Estimates, from a fitted model

Columns: ML-estimated elastic constant c13 [gigapascals]; ML-estimated atomic volume [Å^3]; ML-estimated isotropic shear modulus [gigapascals]; ML-estimated bulk modulus B [GPa]
F2: 2.73, 15.2, 3.52, 4.01
V0.6Ta0.4: 154, 15.6, 48.7, 186
Cr0.3Re0.7O2: 174, 10.4, 112, 243